Estimates, from a fitted model

TlBrO₃ sample notes — ML-estimated linear thermal expansivity should be 41.9 10⁻⁶ K⁻¹. BaFe₂(SiO₄)₂ (C2/c, No. 15) sample notes — ML-estimated linear thermal expansivity should be 4.7 10⁻⁶ K⁻¹. Mg₃(CrO₃)₂ sample notes — ML-estimated linear thermal expansivity should be 10.2 10⁻⁶ K⁻¹.